Surrogate-model predictions

[surrogate r2SCAN+rVV10] Na (100)/Sm2O2S (01-11) (remark: this method failed a lab check: work of separation): interfacial work of separation = 0.55 J/m²